a-Si0.84Al0.16OxNy (N/(N+O) = 0.23) by ML-r²SCAN+rVV10 (remark: a learned potential made the glass) → energy of formation ΔE_f -2.5 eV per atom